{"compound": "Gd4(Te4O10)(SeO4)4", "space_group": "P-1", "method": "ML-r2SCAN", "estimated logarithmic volume derivative of the minimum direct bandgap [eV]": 1.7}
{"compound": "Cr2TeO9", "space_group": "P21/c", "method": "ML-r2SCAN", "estimated logarithmic volume derivative of the minimum direct bandgap [eV]": -0.3}